Properties predicted by machine learning for materials that may not exist

crystal	method	hole barrier from LiCl into Te [eV]
LiCl(100)/Te(10-10) interface	ML-r²SCAN+rVV10 with HSE06 band edges	-3.26